Values estimated by a neural network for real and hypothetical materials

* Ni with Mg in solid solution (800 K): ML-r2SCAN meta-GGA free energy change per solute atom on segregation from the bulk to grain boundaries -0.55 eV